Estimates from a network trained on simulations for real and hypothetical materials:

Na₄Ga₄Ir₇Ru [#38], (011) surface by ML-r2SCAN → workfunction 3.39 eV
RbCeSeS [#2] by ML-r2SCAN+rVV10 → conduction-band effective mass 10.3 mₑ
Hf₇Ti₅C₂N₈ [#160] by ML-r2SCAN → resistivity ρ at 300 K 32.8 μΩ cm
interface between Ba and BAs (001) by ML-r2SCAN → specific interfacial energy -1.88 J m-2